Task: estimate the ML-DFT-r2SCAN result for cubic Ba2HfSnO6 in #225.
Answer: electronic permittivity by r2SCAN 4.2

Task: estimate the ML-HSE06, on the structure from r2SCAN result for monoclinic ScGeNbO6 in #14.
Answer: electronic permittivity in HSE06 4.4

Task: estimate the ML-DFT-r2SCAN result for trigonal Ra3MgTa2O9 in #164.
Answer: electronic permittivity 4.3

Q: What does ML-DFT-HSE06 give for monoclinic Ag3GaSiO5 in #14?
A: The electronic permittivity is 4.0.

Q: What does ML-DFT-r2SCAN give for Zr3Tc4Pd6Pb2O30 in P1?
A: The electronic permittivity is 8.

Task: estimate the ML-DFT-HSE06 result for monoclinic MgSiS3 in #15.
Answer: electronic permittivity 4.6

Q: What does ML-DFT-r2SCAN give for cubic Ta3Pd4Ga2Sb3 in #215?
A: The electronic permittivity by r2SCAN is 20.

Q: What does ML-DFT-r2SCAN give for monoclinic MgSeO4·H2O in #15?
A: The electronic permittivity is 2.6.

Q: What does ML-DFT-r2SCAN give for Lu2(HPO3)3 in Pnma?
A: The electronic permittivity by r2SCAN is 2.7.

Q: What does ML-DFT-HSE06 give for tetragonal PbTiO4 in #109?
A: The electronic permittivity is 5.6.

Task: estimate the ML-DFT-r2SCAN result for orthorhombic BaAg4S3 in #63.
Answer: electronic permittivity 7.7

Task: estimate the ML-HSE06, on the structure from r2SCAN result for monoclinic C3H3O3N3 in #15.
Answer: electronic permittivity in HSE06 2.5

Q: What does ML-DFT-HSE06 give for orthorhombic CaAg2GeS4 in #23?
A: The electronic permittivity is 5.9.

Q: What does ML-DFT-HSE06 give for orthorhombic Hg2GeO4 in #62?
A: The electronic permittivity is 4.1.

Q: What does ML-DFT-HSE06 give for TiMn2Be2GeO10 in C2/m?
A: The electronic permittivity is 5.3.

Q: What does ML-r2SCAN+U and HSE06 give for orthorhombic BaCoF5 in #19?
A: The electronic permittivity is 2.5.

Q: What does ML-DFT-HSE06 give for orthorhombic SrCo2(P2O7)2 in #40?
A: The electronic permittivity is 3.2.

Q: What does ML-r2SCAN+U and HSE06 give for rhombohedral gallium borate in #167?
A: The electronic permittivity is 3.3.

Task: estimate the ML-DFT-r2SCAN result for triclinic SrLa2O4 in #1.
Answer: electronic permittivity by r2SCAN 4.0

Q: What does ML-DFT-HSE06 give for cubic HgBe3Te4 in #215?
A: The electronic permittivity is 7.8.

Q: What does ML-r2SCAN and HSE06 give for monoclinic sodium ditungstate in #5?
A: The electronic permittivity is 3.6.

Q: What does ML-r2SCAN+U and HSE06 give for orthorhombic CFeO(BO3) in #62?
A: The electronic permittivity is 3.1.

Q: What does ML-DFT-HSE06 give for triclinic Cs15Cu6Br13Cl9 in #1?
A: The electronic permittivity is 2.7.

Q: What does ML-DFT-HSE06 give for Mg2V2O7 in C2/c?
A: The electronic permittivity is 3.2.